Estimates for ideal, clean interfaces

According to ML-predicted r²SCAN+rVV10, P63/mmc Ti(10-11) on Im-3m Li(110) has a work of separation (WoS) of 1.91 J m-2.
At the ML-predicted r²SCAN+rVV10 level, Pnma LaGaO3(110) on P42/mnm TiO2(101) shows a work of separation (WoS) of 1.55 J m-2.